Every entry in this file is a machine-learned estimate of what the listed functional would return, not a calculated or measured result. Some random noise has been added.

The entry for interstitial H at the SiGe(001) face beneath a layer of Zn (remark: an idealized interface) records the estimated r2SCAN dopant segregation energy (best interface site relative to the semiconductor interior, negative if the interface is preferred) as -0.8 eV.
The estimated r2SCAN segregation energy (dopant energy at the best interface site minus that inside the semiconductor) for the Mo interstitial at an interface site in the Fe3Si/SiGe(110) stack (remark: an idealized interface) is -2.2 eV.
If estimated r2SCAN is used for As substituting for Si at the interface that Si(110) forms with CuTe (relaxed from COD 1526237) (remark: an idealized interface), the resulting bulk-to-interface segregation energy is -1.0 eV.
Next is one O atom in an interstitial position at the plane of contact between TiPdGe and SiGe(001) (remark: an idealized interface), where estimated r2SCAN puts the segregation energy (final minus initial energy as the dopant leaves the semiconductor interior for the best interface site) at -0.79 eV.
The value we adopt for the estimated r2SCAN segregation energy (negative when the best interface site is more stable than a site inside the semiconductor) of the Li_i defect sitting between the TaC film and the Si(110) surface (remark: an idealized interface) is -1.21 eV.
Note that the estimated r2SCAN segregation energy (energy change on moving the dopant from inside the semiconductor to its most stable interface site) for the Zn_i defect at the Si(001) face beneath a layer of Ti2In5 (remark: an idealized interface) is -2.8 eV.
